Surrogate-model predictions

{"compound": "zincblende gallium arsenide", "space_group": "F-43m", "system": "vacancy–Fe defect pair (V_Ga–Fe_Ga)", "method": "surrogate HSE06", "association energy for (Fe_Ga-V_Ga)′′ formed from Fe_Ga× + V_Ga′′ (energy cost of separating the pair) [eV]": 0.18}
{"compound": "C", "space_group": "Fd-3m", "system": "N on C's site next to Ni on C's site", "method": "surrogate HSE06", "association energy for (N_C-Ni_C)• formed from N_C• + Ni_C× (energy cost of separating the pair) [eV]": 2.09}
{"compound": "4H-SiC", "space_group": "P63mc", "system": "S on Si's site next to Sc on Si's site", "method": "ML-HSE06", "association energy for neutral defects (energy cost of separating the pair) [eV]": 2.69}
{"compound": "hexagonal La2O3", "space_group": "P-3m1", "system": "Ag on La's site next to La on O's site", "method": "estimated HSE06", "association energy for (Ag_La-La_O)′′′ formed from Ag_La′′ + La_O′ (energy cost of separating the pair) [eV]": 1.3}
{"compound": "monoclinic HfO2", "space_group": "P21/c", "system": "In on Hf's site next to Nb on Hf's site", "method": "surrogate HSE06", "association energy for (In_Hf-Nb_Hf)× formed from In_Hf′ + Nb_Hf• (energy cost of separating the pair) [eV]": 0.34}
{"compound": "IGZO", "space_group": "P2/m", "system": "Mg–F defect pair (Mg_In–F_O), ordered arrangement of the alloy atoms", "method": "ML-predicted HSE06", "association energy for (F_O-Mg_In)• formed from F_O• + Mg_In× (energy cost of separating the pair) [eV]": 0.22}
{"compound": "alpha-germanium", "system": "Li–Be defect pair (Liᵢ–Be_Ge)", "method": "estimated HSE06", "association energy for neutral defects (energy cost of separating the pair) [eV]": 1.4}
{"compound": "B1 magnesium oxide", "system": "N–Zr defect pair (Nᵢ–Zr_Mg)", "method": "estimated HSE06", "association energy for (Zr_Mg-Nᵢ)•••• formed from Zr_Mg•• + Nᵢ•• (energy cost of separating the pair) [eV]": -1.67}
{"compound": "hafnium silicate", "space_group": "I4₁/amd", "system": "B–As defect pair (B_Si–As_O)", "method": "ML-estimated HSE06", "association energy for (As_O-B_Si)•• formed from As_O••• + B_Si′ (energy cost of separating the pair) [eV]": 3.9}
{"compound": "m-zirconia", "system": "O–B defect pair (Oᵢ–B_Zr)", "method": "surrogate HSE06", "association energy for (B_Zr-Oᵢ)× formed from B_Zr× + Oᵢ× (energy cost of separating the pair) [eV]": 1.3}
{"compound": "zinc-blende ZnSe", "space_group": "F-43m", "system": "Y on Zn's site next to Y on Zn's site", "method": "ML-HSE06", "association energy for neutral defects (energy cost of separating the pair) [eV]": -0.17}
{"compound": "theta-alumina", "system": "Ta–Fe defect pair (Ta_Al–Fe_Al)", "method": "surrogate HSE06", "association energy for (Fe_Al-Ta_Al)• formed from Fe_Al′ + Ta_Al•• (energy cost of separating the pair) [eV]": 1.53}